Neural-network predictions for real and hypothetical materials (not calculations)

ML-r2SCAN+rVV10 run on K₄ZrGaTe₅(101) surface (P4̄) finished: ionization potential = 3.5 eV
ML-r2SCAN meta-GGA run on Li₈Si₈MoRu₇ (Pnma), neutral Li monovacancy, Li-rich chemical potentials finished: formation energy E_f = 1.0 eV
ML-r2SCAN+rVV10 with HSE06 band edges run on wurtzite-type BeO(112̄0) covered by Na(110) finished: n-type SBH = 3.5 eV
ML-r2SCAN+rVV10 run on NiSi₂(111) contact to monolayer GaTe finished: work of separation without relaxation = 0.3 J/m²
ML-r2SCAN meta-GGA run on N solute in Mo at 900 K finished: segregation free energy at grain boundaries (ΔF_seg) = -2.1 eV
ML-r2SCAN meta-GGA run on YBi₂Pb(212) surface (P4/mmm) finished: γ_surf = 0.4 J/m²
ML-r2SCAN meta-GGA run on LaScZn₁₀(100) surface (Pmmm) finished: WF = 4.0 eV
ML-HSE06 hybrid DFT run on Hf2NbAg8F21 (C2/m) finished: estimated energy gap = 3.4 eV
ML-r2SCAN+rVV10 run on RbGdSe₂(101̄0) surface (R3̄m) finished: ionization potential = 4.5 eV
ML-r2SCAN meta-GGA run on Se-Ge-Si glass (33 at.% Ge and 27 at.% Si, balance Se) (remark: a learned potential made the glass) finished: static k value = 13
ML-r2SCAN+rVV10 run on magnesium titanium germanium oxide glass (Mg₀.₇Ti₀.₁₇Ge₀.₁₃O₁.₃) (remark: a learned potential made the glass) finished: density = 3.5 g/cc
ML-r2SCAN meta-GGA run on RbBi₂(100) surface (Pna2₁) finished: ionization potential = 2.9 eV
ML-r2SCAN with hybrid band edges run on amorphous TiO₂ in contact with 4H-SiC (remark: a learned potential made the glass; this method failed a lab check) finished: electron tunneling barrier = -0.4 eV
ML-r2SCAN+rVV10 run on Si₃Mo₂SO₁₅ (P4/mnc) finished: estimated energy gap = 3.0 eV
ML-r2SCAN with HSE06's shift run on amorphous Sn32In26Sr26Bi16 oxide (remark: a learned potential made the glass; this method failed a lab check) finished: estimated Tauc bandgap Eg = 2.9 eV
ML-r2SCAN meta-GGA run on Nb3GaIr12 (P4/mmm) finished: formation enthalpy = -0.6 eV atom⁻¹